# Values estimated by a neural network for possibly hypothetical materials

With ML-r2SCAN with HSE06 band edges, we obtain for a Hg-for-K substitution (Hg(K)) in KHF2 [I4/mcm] (remark: further charges may be stable) a (0/+) charge transition level above the VBM of 5.74 eV.
Calculations on C on O's site in Nd2MgHfO6 [P21/c] with ML-HSE (remark: further charges may be stable; 4f levels left out) yield a (0/+) charge transition level above the VBM of 2.97 eV.